- barium zinc chloride (BaZnCl₄) in Pnna: ML-HSE06 electronic permittivity 2.83
- P₂S₅ (phosphorus pentasulfide) in Fdd2: ML-HSE06 electronic permittivity 4.23